Compound  Functional  Valence offset (film less substrate) [eV]
F-43m CdS(110) on Fm-3m NaBr(100)  ML-r2SCAN+rVV10 with HSE06 band edges  1.09